monoclinic Ag$_{2}$Ni$_{3}$Sc$_{3}$FePdAs$_{2}$O$_{24}$Nb$_{4}$ in C2, #5 by ML-DFT (r2SCAN) => B$_{0}$ 157 GPa
orthorhombic GaNb$_{3}$C in Cmcm, #63 by ML-DFT (r2SCAN) => B$_{0}$ 206 GPa